{"formula": "Ti₃Ho₂Sb₅", "sg": "C2/m", "xc": "ML-r2SCAN", "formation energy per atom [eV atom⁻¹]": -0.82}
{"formula": "Sc₄AsN₃", "sg": "P6₃/mmc", "xc": "ML-r2SCAN", "formation energy per atom [eV atom⁻¹]": -1.89}
{"formula": "HgPF₇", "sg": "R3m", "xc": "ML-r2SCAN+rVV10", "formation energy per atom [eV atom⁻¹]": -2.40}
{"formula": "Tl₂Ag₂SnTiTe₆", "sg": "P6̄m2", "xc": "ML-r2SCAN", "formation energy per atom [eV atom⁻¹]": -0.34}